Surrogate-model predictions

| crystal | functional | work of separation W_sep [J m⁻²] |
|---|---|---|
| Fddd Ag2SeO4(001) on R-3m B6P(0001) | ML-predicted r2SCAN+rVV10 | 4.11 |